Estimated by a model fitted to DFT

surrogate HSE06 run on wurtzite GaN, Ag_Ga-Ni_Ga pair (remark: shallow levels aren't counted) finished: transition level above valence band (+1/0) = 0.29 eV
ML-estimated HSE06 run on monoclinic ZrO2, complex of a Mg_Zr substitution and a Fe atom at an interstitial site (remark: shallow levels aren't counted) finished: 0/-1 charge-state transition energy above the VBM = 2.89 eV
estimated HSE06 run on Hf0.5Zr0.5O2 in hafnia's polar orthorhombic form, with Hf and Zr in alternate (001) planes, substitutional La on the Hf site as a nearest neighbour of Li substituting for Zr (remark: shallow levels aren't counted) finished: energy of the 0/-1 transition above the valence band top = 1.15 eV
surrogate HSE06 run on bixbyite In2O3, Si_In-N_i complex (remark: shallow levels aren't counted) finished: transition level above valence band (+2/+1) = 1.78 eV
estimated HSE06 run on low quartz (SiO2), Li on Si's site next to interstitial H (remark: shallow levels aren't counted) finished: location of ε(-1/-2) above the valence band edge = 3.72 eV
ML-predicted HSE06 run on diamond, one Fe atom in place of a host C atom as a nearest neighbour of Si at a site normally held by C (remark: shallow levels aren't counted) finished: 0/-1 charge-state transition energy above the VBM = 3.7 eV
estimated HSE06 run on wurtzite BeO (space group P63mc), Be vacancy adjacent to the Ta-on-Be substitution (remark: shallow levels aren't counted) finished: transition level above valence band (-2/-3) = 8.63 eV
estimated HSE06 run on beta-Si3N4, Ca on Si's site next to P on Si's site (remark: shallow levels aren't counted) finished: location of ε(0/-1) above the valence band edge = 1.34 eV
ML-predicted HSE06 run on anatase TiO2 (space group I41/amd), La substituting for Ti and the Cu_i defect on neighbouring sites (remark: shallow levels aren't counted) finished: +3/+2 thermodynamic level (from VBM) = 0.66 eV
surrogate HSE06 run on 4H-SiC, P on Si's site next to Zn on Si's site (remark: shallow levels aren't counted) finished: ε(+1/0) above the valence band maximum = 0.03 eV
surrogate HSE06 run on 2H-AlN, Fe_Al-Mn_Al complex (remark: shallow levels aren't counted) finished: ε(-1/-2) above the valence band maximum = 4.06 eV
ML-HSE06 run on fluorite CaF2, Sc-on-Ca substitution and a single O interstitial side by side (remark: shallow levels aren't counted) finished: position of the -1/-2 level above the VBM = 9.32 eV
ML-HSE06 run on fluorite CeO2, Al on Ce's site next to N on O's site (remark: shallow levels aren't counted) finished: ε(+6/+4) − E_V = 0.75 eV
surrogate HSE06 run on InGaZnO4 (space group P2/m), Mg atom occupying a Zn site beside Ba at an In site, an ordered alloy (remark: shallow levels aren't counted) finished: thermodynamic 0/-1 level above the valence band = 0.78 eV
estimated HSE06 run on hexagonal La2O3, nearest-neighbor pair of a C_O substitution and C replacing an O atom (remark: shallow levels aren't counted) finished: position of the 0/-1 level above the VBM = 4.06 eV
ML-predicted HSE06 run on zinc-blende InP (space group F-43m), Ga occupying one In site and an empty P lattice site on neighbouring sites (remark: shallow levels aren't counted) finished: +1/-1 level relative to the VBM = 1.19 eV
ML-predicted HSE06 run on rhombohedral LaAlO3, Co interstitial paired with substitutional B on the Al site at nearest-neighbour distance (remark: shallow levels aren't counted) finished: ε(+3/+2) above the valence band maximum = 1.33 eV
estimated HSE06 run on HfO2 (space group Pca21), interstitial N and interstitial Cu on neighbouring sites (remark: shallow levels aren't counted) finished: ε(+2/+1) − E_V = 2.34 eV
ML-predicted HSE06 run on orthorhombic Si2N2O, P occupying one Si site and the Mo_Si substitutional defect on neighbouring sites (remark: shallow levels aren't counted) finished: (+3/+2) level measured from the valence band maximum = 0.61 eV
ML-estimated HSE06 run on cassiterite (SnO2), Be on Sn's site next to Hf on Sn's site (remark: shallow levels aren't counted) finished: +1/0 level relative to the VBM = 0.55 eV
surrogate HSE06 run on zinc-blende GaAs, Ga on As's site next to Ti on Ga's site (remark: shallow levels aren't counted) finished: ε(0/-1) − E_V = 0.45 eV
ML-predicted HSE06 run on θ-Al2O3, Na_i defect next to one H atom in an interstitial position (remark: shallow levels aren't counted) finished: ε(+2/0) above the valence band maximum = 3.68 eV
ML-HSE06 run on silicon, Bi_Si-Cr_i complex (remark: shallow levels aren't counted) finished: +2/+1 level, VBM-referenced = 0.53 eV
ML-HSE06 run on quartz-type GeO2, In substituting for Ge paired with Te in place of one O atom (remark: shallow levels aren't counted) finished: +2/+1 charge-state transition energy above the VBM = 1.53 eV
ML-estimated HSE06 run on monoclinic Ga2O3, C on O's site next to Ge on Ga's site (remark: shallow levels aren't counted) finished: thermodynamic 0/-1 level above the valence band = 3.26 eV
ML-HSE06 run on bulk 2H-WSe2, substitutional S on the Se site in the first coordination shell of Si at a site normally held by Se (remark: shallow levels aren't counted) finished: transition level above valence band (-1/-2) = 1.1 eV
ML-predicted HSE06 run on α-SnO, complex of K on the Sn site and interstitial Cr (remark: shallow levels aren't counted) finished: ε(+2/+1) referenced to the valence band edge = 0.38 eV
estimated HSE06 run on tetragonal SrTiO3 (space group I4/mcm), nearest-neighbor pair of a Ni atom occupying a Ti site and B substituting for Sr (remark: shallow levels aren't counted) finished: position of the 0/-1 level above the VBM = 1.06 eV
ML-predicted HSE06 run on zinc-blende SiGe (space group F-43m), Bi_Ge-P_Si complex, an ordered alloy (remark: shallow levels aren't counted) finished: thermodynamic charge transition level (+2/+1) from the valence band = 0.61 eV
ML-predicted HSE06 run on zinc-blende BN, extra F atom between lattice sites with the Li_i defect as its nearest neighbour (remark: shallow levels aren't counted) finished: transition level above valence band (+1/0) = 0.63 eV
ML-estimated HSE06 run on wurtzite ZnO (space group P63mc), first-neighbour pair formed by the N_O substitutional defect and the O_i defect (remark: shallow levels aren't counted) finished: transition level above valence band (0/-1) = 1.77 eV